CaLaPd$_{2}$In$_{4}$ (Amm2) by ML-DFT (r2SCAN) -> cell volume per atom 23.2 Å³ per atom
YAl$_{7}$Sn$_{7}$As$_{4}$Ru$_{20}$ (P6mm) by ML-DFT (r2SCAN) -> cell volume per atom 15.7 Å³ per atom
CaY$_{2}$SnS$_{6}$ (C2/m) by ML-DFT (r2SCAN) -> cell volume per atom 24.9 Å³ per atom
Zr$_{2}$GeTe (P6$_{3}$/mmc) by ML-DFT (r2SCAN) -> cell volume per atom 22.8 Å³ per atom
Ca$_{11}$Ni$_{4}$Co$_{9}$ (Cmmm) by ML-DFT (r2SCAN) -> cell volume per atom 21.1 Å³ per atom
Al$_{16}$Zn$_{7}$CdSe$_{32}$ (C2) by ML-r²SCAN+rVV10 -> cell volume per atom 24.0 Å³ per atom
MoAuSi$_{2}$ (Pmmn) by ML-DFT (r2SCAN) -> cell volume per atom 15.0 Å³ per atom
Na$_{4}$Au$_{3}$AlSe$_{8}$ (P4/m) by ML-DFT (r2SCAN) -> cell volume per atom 24.3 Å³ per atom
Y5In2P2 (Cmce) by ML-r²SCAN+rVV10 -> cell volume per atom 25.5 Å³ per atom
Sr$_{3}$GeTe$_{4}$ (Pm$\bar{3}$m) by ML-r²SCAN+rVV10 -> cell volume per atom 34.9 Å³ per atom
Ti$_{29}$Cu$_{3}$Se$_{37}$ (P$\bar{1}$) by ML-optB86b-vdW -> cell volume per atom 18.4 Å³ per atom
Sc$_{3}$V$_{3}$Ru$_{10}$C$_{4}$ (Amm2) by ML-DFT (r2SCAN) -> cell volume per atom 12.6 Å³ per atom